AlN (P63mc), N migration by the vacancy mechanism, charge: -3, path: the easiest
functional: ML-r²SCAN on a learned potential's paths
migration barrier: 3.15 eV

Ag₃Rb₃Sb₂ (R3̄m, rhombohedral), interstitial Sb (Sbᵢ) diffusion, path: the easiest
functional: ML-r²SCAN on a learned potential's paths
migration barrier: 0.47 eV

SnNi₂O₄ (Pnma, orthorhombic), V_Ni migration, ion charge: 2, path: the easiest
functional: ML-r²SCAN+U on a learned potential's paths
migration barrier: 1.03 eV

TcBa₃N₂O (Pmmm, orthorhombic), V_O migration, path: the easiest
functional: ML-r²SCAN on a learned potential's paths
migration barrier: 1.81 eV

Ga₃NiSr (Cmcm, orthorhombic), V_Ga migration, path: the easiest
functional: ML-r²SCAN on a learned potential's paths
migration barrier: 0.73 eV

MnNi₂Sb₂Pd₄ (P2/m, monoclinic), V_Ni migration, path: the easiest
functional: ML-r²SCAN on a learned potential's paths
migration barrier: 1.14 eV

ScCuTe₂ (C2, monoclinic), interstitial Cu (Cuᵢ) diffusion, ion charge: 2, path: the easiest
functional: ML-r²SCAN+rVV10 on a learned potential's paths
migration barrier: 0.32 eV

barium orthogermanate (Pnma, orthorhombic), interstitial Ba (Baᵢ) diffusion, ion charge: 2, path: the easiest
functional: ML-r²SCAN on a learned potential's paths
migration barrier: 0.37 eV

BaMoAs₂O₈ (P1̄, triclinic), V_Ba migration, ion charge: 2, path: the easiest
functional: ML-HSE06 on a learned potential's paths
migration barrier: 1.61 eV

Gd₂SrO₄ (Pnma, orthorhombic), V_O migration, ion charge: -2, path: the easiest
functional: ML-r²SCAN on a learned potential's paths
migration barrier: 0.51 eV

AlSiPS (P3m1, trigonal), interstitial Al (Alᵢ) diffusion, ion charge: 2, path: the easiest
functional: ML-HSE06 on a learned potential's paths
migration barrier: 0.89 eV

HfVO3 (Cmcm), O migration by the interstitial mechanism, charge: -2, path: the easiest
functional: ML-r²SCAN+U on a learned potential's paths
migration barrier: 0.90 eV

Al₂YLuO₆ (Pmn2₁, orthorhombic), V_Al migration, ion charge: 1, path: the easiest
functional: ML-HSE06 on a learned potential's paths
migration barrier: 2.90 eV

cadmium sulfide (Im3̄, cubic), V_Cd migration, ion charge: 2, path: the easiest
functional: ML-HSE06 on a learned potential's paths
migration barrier: 0.65 eV

potassium disilicate (Cc, monoclinic), V_K migration, ion charge: 2, path: the easiest
functional: ML-HSE06 on a learned potential's paths
migration barrier: 0.54 eV

Sn₂MnNd (Cmcm, orthorhombic), V_Sn migration, path: the easiest
functional: ML-r²SCAN on a learned potential's paths
migration barrier: 0.62 eV